Estimates, from a fitted model

Columns: ML-estimated fundamental gap [electronvolts]; ML-estimated atomic volume Ω [Å³ per atom]; ML-estimated modulus of elasticity [GPa]
H2Te2S7 = 2.2 22 21.0
CsYP2O6 = 6.5 16.5 67
Zn0.82Cd0.18O = 2.8 12.7 102
SrGdFeIrO6 = 0.68 12.2 161
CaBiBrO2 = 3.4 20 55
KEuH3 = 2.0 18.0 39.2
Te0.99S0.01 = 0.37 34 42.5
Pb0.1Sn0.9S0.1Te0.9 = 0.22 31 55